According to ML-r2SCAN+U and HSE06, SrZrTi₂O₆ (space group P2₁, no. 4) has an electronic permittivity of 5.10.
At the ML-HSE06 level, CdSe (space group R3m, no. 160) shows an electronic permittivity of 6.00.
At the ML-HSE06 level, ZrPo3Se8 (space group Ia-3) shows an electronic permittivity of 13.5.
At the ML-r2SCAN level, Ca₃Cu₂Zn₂P₄ (space group P3̄m1, no. 164) shows an electronic permittivity of 10.5.
At the ML-r2SCAN+U and HSE06 level, CaVOF₄ (space group Fdd2, no. 43) shows an electronic permittivity of 2.48.
According to ML-r2SCAN and r2SCAN+rVV10, Ge₃F₈ (space group P2₁/c, no. 14) has an electronic permittivity of 2.72.
At the ML-r2SCAN+U level, TiSb₂O₇ (space group C2/m, no. 12) shows an electronic permittivity of 4.68.
According to ML-r2SCAN, RbLaMo₂O₈ (space group P4/nnc, no. 126) has an electronic permittivity by r2SCAN of 3.38.
At the ML-HSE06 level, ordered SnSe₁.₅S₀.₅ (space group P1̄, no. 2) shows an electronic permittivity of 7.67.
According to ML-HSE06, on the structure from r2SCAN, Gd₂MoO₃(SeO₃)₃ (space group P1̄, no. 2) has an electronic permittivity of 3.78.
According to ML-HSE06, CaBeSiO₄ (space group Cm, no. 8) has an electronic permittivity of 2.70.
At the ML-HSE06 level, MgBe₂Cd₃Te₆ (space group Cmc2₁, no. 36) shows an electronic permittivity of 6.76.